Output of a DFT surrogate for possibly hypothetical materials:

Compound & Method & Remark & ε$_s$ \\
\hline
melt-quenched amorphous Zn$_{0.41}$Si$_{0.31}$Sn$_{0.28}$O$_{1.59}$ & ML-r2SCAN & a learned potential made the glass & 10.3 \\